# Predictions of a model fitted to DFT (not calculations)

Crystal & Symmetry & Method & Result \\
\hline
orthorhombic Au$_5$IrMg$_6$ & Cmmm & ML-r²SCAN & bare plasma frequency ω$_{pl}$ 6.72 eV \\
orthorhombic O$_5$SbTa & Cmcm & ML-HSE & ΔE$_f$ -2.11 eV atom⁻¹ \\